Compound & Space group & System & Method & Remark & Charge-state transition level (1-/0) under the CBM [eV] \\
\hline
AgLa$_5$Te$_8$ & I$\bar{4}$ & V$_\text{La}$ & ML-DD-RSH-CAM & further charges may be stable & 1.29 \\
AlBaGaTe$_4$ & P4/nbm & Fe$_\text{Ba}$ & ML-HSE06 & further charges may be stable & 0.26 \\
CaCl2 & Fm-3m & interstitial Cl & ML-HSE06 & further charges may be stable & 4.70 \\
chalcopyrite As$_2$BeGe & - & Sb$_\text{Ge}$ & ML-HSE06 & further charges may be stable & 0.01 \\
GaAs (gallium arsenide) & F$\bar{4}$3m & Fe$_\text{Ga}$ & ML-r2SCAN with HSE06 band edges & further charges may be stable & 0.82 \\
AlO$_5$SrTa & C2/c & V$_\text{O}$ & ML-DD-RSH-CAM & further charges may be stable & 0.77 \\
Sc2TeS2 & Immm & interstitial Te & ML-HSE06 & further charges may be stable & 0.21 \\
KBePO$_4$ (potassium beryllium phosphate) & Pna2$_1$ & N$_\text{O}$ & ML-r2SCAN with HSE06 band edges & further charges may be stable & 4.00 \\
InSe (indium monoselenide) & P6$_3$/mmc & As$_\text{Se}$ & ML-r2SCAN+rVV10 with HSE06 band edges & further charges may be stable & 1.00 \\
HfO$_2$ (hafnium oxide) & P2$_1$/c & Si$_\text{Hf}$ & ML-r2SCAN with HSE06 band edges & further charges may be stable & 1.08 \\
As$_{14}$Ba$_3$ & P2$_1$/c & C$_\text{As}$ & ML-r2SCAN+rVV10 with HSE06 band edges & further charges may be stable & 1.17 \\
SrV2TeO8 & P21/c & V on Te's site & ML-DD-RSH-CAM & further charges may be stable & 1.55 \\
AgTe$_2$Y & P$\bar{4}$2$_1$m & Mg$_\text{Y}$ & ML-r2SCAN+rVV10 with HSE06 band edges & further charges may be stable & 1.43 \\
Ge$_2$SnTe$_6$ & Fdd2 & Te$_\text{Ge}$ & ML-DD-RSH-CAM & further charges may be stable & 0.33 \\
HfO$_{18}$Sr$_2$Ti$_7$ & P2$_1$/c & Pd$_\text{Hf}$ & ML-DD-RSH-CAM & further charges may be stable & 2.38 \\
Ag$_2$CdO$_3$SSn & Cm & V$_\text{Ag}$ & ML-HSE06 & further charges may be stable & 0.58 \\
ZnO & P63mc & Zn vacancy & ML-HSE06 & further charges may be stable & 1.79 \\
CaGa$_2$O$_4$ (calcium gallate) & Pna2$_1$ & Fe$_\text{Ga}$ & ML-r2SCAN with HSE06 band edges & further charges may be stable & 0.74 \\
BiNa$_3$P$_2$ & P2$_1$/c & Si$_\text{Bi}$ & ML-r2SCAN with HSE06 band edges & further charges may be stable & 0.69 \\
CdGeP$_2$ (cadmium germanium phosphide) & I$\bar{4}$2d & Li$_\text{Cd}$ & ML-r2SCAN with HSE06 band edges & further charges may be stable & 1.65 \\
AlB$_3$Sb$_4$ & P$\bar{4}$3m & C$_\text{Sb}$ & ML-HSE06 & further charges may be stable & 1.02 \\
F$_5$SrY & C2/c & Te$_\text{F}$ & ML-r2SCAN with HSE06 band edges & further charges may be stable & 4.50 \\
AlP$_3$Si & Pnma & C$_\text{P}$ & ML-r2SCAN with HSE06 band edges & further charges may be stable & 0.79 \\
BiO$_9$Sb$_3$ & P2$_1$/m & Sn$_\text{Bi}$ & ML-HSE06 & further charges may be stable & 1.47 \\